These calculated values have been blurred a little, so none is exact

- monoclinic HfO2, extra, interstitial Li atom beside N in place of one O atom: approximate HSE06 transition level below conduction band (+3/+2) 4.3 eV
- bixbyite In2O3, F substituting for O with the C_O substitutional defect as its nearest neighbour: approximate HSE06 binding energy of the pair in charge state +3 -0.28 eV
- monoclinic Ga2O3, Be_Ga-Zn_Ga pair: approximate HSE06 E_C − ε(-1/-2) 2.15 eV
- α-Al2O3 (space group R-3c), Hf on Al's site next to Y on Al's site: approximate HSE06 (remark: some electrons of Hf_Al–Y_Al(-2) may be the host's own) transition level above valence band (-1/-2) 7.38 eV